Estimated by a model fitted to DFT

Pt(111) on TiAl-ended Ti3AlN(001) (antiperovskite structure) was studied in ML-estimated r2SCAN+rVV10 (remark: this method has passed no lab check, and failed one on pairs that react), where its work of separation W_sep equals 4.99 J/m^2.
Within ML-estimated r2SCAN+rVV10, CoSi(100)/CoSn(10-10) is found to have a work of separation W_sep of 2.75 J/m^2.
Within ML-estimated r2SCAN+rVV10, MnAs(10-10)/V2AlC(0001) is found to have a work of separation W_sep of 3.13 J/m^2.
NbP(101)/TaN(10-10) [P-6m2] was studied in ML-estimated r2SCAN+rVV10, where its work of separation W_sep equals 1.64 J/m^2.
hexagonal Co(10-10)/PdSe2(001) was studied in ML-estimated r2SCAN+rVV10 (remark: this method failed a lab check: work of separation), where its work of separation W_sep equals 1.71 J/m^2.
Within ML-estimated r2SCAN+rVV10, Pt(111) in contact with NiSi(011) (remark: this method has passed no lab check, and failed one on pairs that react) is found to have a work of separation W_sep of 4.05 J/m^2.
ZrN(100)/IrO2(100) was studied in ML-estimated r2SCAN+rVV10, where its work of separation W_sep equals 3.95 J/m^2.
Within ML-estimated r2SCAN+rVV10, Co2MnGe(110)/ZnIn2Se4(100) (remark: this method failed a lab check: work of separation) is found to have a work of separation W_sep of 1.45 J/m^2.
I-4 Ni3P(100) on P21/c Co2Al9(001) was studied in ML-estimated r2SCAN+rVV10, where its work of separation W_sep equals 3.43 J/m^2.
Within ML-estimated r2SCAN+rVV10, PtSb(10-10)/Rh2P(100) is found to have a work of separation W_sep of 2.67 J/m^2.
ScSi(010)/MnSe(100) was studied in ML-estimated r2SCAN+rVV10 (remark: this method failed a lab check: work of separation), where its work of separation W_sep equals 1.87 J/m^2.
Within ML-estimated r2SCAN+rVV10, PtCoO2(0001)/Cu2O(110) (remark: this method failed a lab check: work of separation) is found to have a work of separation W_sep of 3.27 J/m^2.
TiSi2(010) [Cmcm]/SrCO3(101) was studied in ML-estimated r2SCAN+rVV10 (remark: this method failed a lab check: work of separation), where its work of separation W_sep equals 0.87 J/m^2.
hexagonal YSi2(10-11)/Ta3N5(001) was studied in ML-estimated r2SCAN+rVV10 (remark: this method failed a lab check: work of separation), where its work of separation W_sep equals 1.93 J/m^2.
Within ML-estimated r2SCAN+rVV10, TbMg(100)/SrAgP(10-10) (remark: this method failed a lab check: work of separation) is found to have a work of separation W_sep of 1.65 J/m^2.
Within ML-estimated r2SCAN+rVV10, ZrN(100)/Ti2GaC(10-10) is found to have a work of separation W_sep of 1.44 J/m^2.